Surrogate-model predictions

estimated HSE06 hybrid DFT run on monoclinic hafnium(IV) oxide, Te-Ca pair (TeO–CaHf) finished: binding energy of the complex (> 0 is attractive) for Ca_Hf^{0} + Te_O^{6+} ⇌ (Ca_Hf-Te_O)^{6+} = 2.46 eV
ML-HSE06 hybrid DFT run on alpha-Al2O3 (space group R-3c), Br on O's site next to Mn on Al's site (remark: shallow levels aren't counted) finished: transition level ε(2+/+) measured from the VBM = 1.7 eV
ML-estimated HSE06 hybrid DFT run on 3C-SiC (space group F-43m), Au on Si's site next to Mg on Si's site finished: binding energy of the complex (> 0 is attractive) for Au_Si^{0} + Mg_Si^{-} ⇌ (Au_Si-Mg_Si)^{-} = 0.49 eV